- melt-quenched amorphous Zr18.4Si17.7O47.3N16.6: ML-r2SCAN+rVV10 (remark: a learned potential made the glass) formation energy -2.8 eV/atom
- melt-quenched amorphous Si18.9Al13.8La6.7O44.2N16.3: ML-r2SCAN+rVV10 (remark: a learned potential made the glass) formation energy -2.7 eV/atom
- melt-quenched amorphous Zr15.8Lu15.1Al5.9O63.2: ML-r2SCAN+rVV10 (remark: a learned potential made the glass) formation energy -3.7 eV/atom
- amorphous Si50Ca46Y4 oxynitride with 47% N: ML-r2SCAN+rVV10 (remark: a learned potential made the glass) formation energy -2.3 eV/atom